Estimated by a model fitted to DFT

4H-SiC (No. 186), As replacing Si paired with N replacing Si (As_Si–N_Si)
functional: estimated HSE
remark: shallow levels aren't counted
trap level E_t − E_v (+1/+2): 1.39 eV